Rough figures, taken from calculations and perturbed at random.

Turning to vacancy-mediated manganese diffusion on the molybdenum sublattice in Mo (No. 229, bcc), the approximate DFT (r2SCAN) impurity-vacancy binding energy (positive for attraction) amounts to about 0.07 eV.
Q: What is the approximate DFT (r2SCAN) impurity-vacancy binding energy (positive for attraction) for vacancy-mediated niobium diffusion on the silver sublattice in Ag (No. 225, fcc)? A: -0.01 eV.
The impurity-vacancy binding energy (positive for attraction) for vacancy-mediated molybdenum diffusion on the titanium sublattice in Ti (No. 194, hcp), according to approximate DFT (r2SCAN), is about 0.08 eV.
For vacancy-mediated germanium diffusion on the ruthenium sublattice in Ru (No. 194, hcp), the approximate DFT (r2SCAN) impurity-vacancy binding energy (positive for attraction) is about 0.52 eV.
